Neural-network predictions for possibly hypothetical materials (not calculations)

At the ML-r²SCAN+rVV10 level, Al7CuP2S16 (P21/m, No. 11) shows an incompressibility of 42.5 GPa.
According to ML-r²SCAN+rVV10, amorphous La57Co43 oxide (remark: a learned potential made the glass) has a density of 6.10 g cm⁻³.
At the ML-DFT-r2SCAN level, AgF2Se2Sr2Tl (P-4m2, No. 115) shows a m_h* of 0.79 m₀.
According to ML-DFT-HSE06, C14H10N2O (P-1, No. 2) has a predicted E_g of 3.24 eV.
At the ML-DFT-r2SCAN level, the (001) surface of PmPd2Ga (Pnma) shows a specific surface energy of 1.29 J/m².
At the ML-r²SCAN+rVV10 level, zirconium tetrafluoride (ZrF4) (I-43m, No. 217) (remark: without LO-TO splitting) shows an ω_max(Γ) of 618 cm^-1.
At the ML-r²SCAN+U level, Al2O7Pt2 (Fd-3m, No. 227) (at 300 kelvin) shows a lattice thermal conductivity κ_l in the absence of isotopic disorder of 14.1 W/(m·K).
According to ML-G0W0 with spin-orbit coupling, BeO4Te (P-62c, No. 190) has a predicted E_g of 4.72 eV.
According to ML-r²SCAN with HSE06 band edges, Zr5Te4 on BeTe(110) (remark: this method failed a lab check) has a φ_Bn of 1.56 eV.
At the ML-DFT-HSE06 level, Mo5N15Ti11 (I4mm, No. 107) shows a predicted E_g of 0.00 eV.
At the ML-DFT-r2SCAN level, the (2 1 1) face of magnesium orthostannate (Mg2SnO4) (Fd-3m, No. 227) shows a specific surface energy of 1.83 J/m².
At the ML-r²SCAN+rVV10 with HSE06 band edges level, the rhombohedral RbNdO2(10-14)/hexagonal Si3N4(11-20) heterojunction (remark: 4f levels left out) shows an E_v(RbNdO2) - E_v(Si3N4) of -0.60 eV.